# ML estimates for real and hypothetical materials

ML-r²SCAN on a learned potential's paths run on TiIn3 (space group Pm-3m), In migration by the vacancy mechanism, path: the easiest finished: migration energy = 0.50 eV
ML-r2SCAN meta-GGA run on Ca(IO3)2·H2O (space group P21/c), (10-2) surface finished: ionization potential = 6.93 eV
ML-r2SCAN meta-GGA run on MgCd16Be7O24 (space group Pm) finished: effective mass of holes = 2.35 m_0
ML-r²SCAN+rVV10 run on Li(100) on YF₃(010) (remark: this method failed a lab check) finished: W_sep = 0.43 J/m²